Calculated results with some random noise added

According to approximate HSE06, B substituting for Ge paired with Ga substituting for Si in zincblende SiGe (an ordered alloy) has a binding energy (positive if they attract) (between neutral defects) of 0.08 eV.
According to approximate HSE06, Al substituting for Si paired with C substituting for Si in alpha-quartz SiO2 has a binding energy (positive if they attract) (Al_Si(-1) + C_Si(0) → Al_Si–C_Si(-1)) of 0.51 eV.